Estimated by a model fitted to DFT

Bi(0001) bonded to KCl(110) / ML-predicted r²SCAN+rVV10 (remark: this method failed a lab check: a work of adhesion's change between two substrates) / interface separation energy 0.2 J/m2
Zr₅Al₃C(10-10)/Co₂MnGa(110) interface / ML-predicted r²SCAN+rVV10 / work of separation per unit area 3.7 J/m2
Pd₃Sn(110)/Cr₃C₂(001) interface / ML-predicted r²SCAN+rVV10 / work of separation per unit area 3.7 J/m2
InBi(001)/TiSe(10-10) interface / ML-predicted r²SCAN+rVV10 / work of separation per unit area 0.5 J/m2
MgS(100)/ZnV₂O₆(001) interface / ML-predicted r²SCAN+rVV10 / work of separation per unit area 0.5 J/m2
Pm-3m NdCd(110) on P21/c TaON(100) / ML-predicted r²SCAN+rVV10 (remark: this method failed a lab check: work of separation) / work of separation per unit area 1.8 J/m2
Al(110)/Nb₃Al₂C(100) interface / ML-predicted r²SCAN+rVV10 / work of separation per unit area 3.4 J/m2
Au(001) bonded to C49-type TiSi₂(111) / ML-predicted r²SCAN+rVV10 (remark: this method has passed no lab check, and failed one on pairs that react) / interface separation energy 2.2 J/m2
BaNbO₃(100)/ZnAl₂Te₄(100) interface / ML-predicted r²SCAN+rVV10 (remark: this method failed a lab check: work of separation) / work of separation per unit area 0.7 J/m2
Fm-3m TbTe(100) on Fd-3m ZnGa2O4(100) / ML-predicted r²SCAN+rVV10 (remark: this method failed a lab check: work of separation) / work of separation per unit area 2.2 J/m2
V₃B₂(100)/Hf₅Te₄(110) interface / ML-predicted r²SCAN+rVV10 / work of separation per unit area 2.4 J/m2
ThNi₂(0001)/Ta₂GaC(0001) interface / ML-predicted r²SCAN+rVV10 / work of separation per unit area 5.2 J/m2
Cu₃Sn(001)/MgAl₂Se₄(0001) interface / ML-predicted r²SCAN+rVV10 (remark: this method failed a lab check: work of separation) / work of separation per unit area 0.3 J/m2
V(110) on NbB(010) (CrB structure) / ML-predicted r²SCAN+rVV10 (remark: this method has passed no lab check, and failed one on pairs that react) / interface separation energy 4.7 J/m2
Pb₂ZrTiO₆(110) [perovskite (100)]/LiF(100) interface / ML-predicted r²SCAN+rVV10 / work of separation per unit area 1.2 J/m2
Na₃P(10-10)/SrCO₃(100) interface / ML-predicted r²SCAN+rVV10 / work of separation per unit area 0.8 J/m2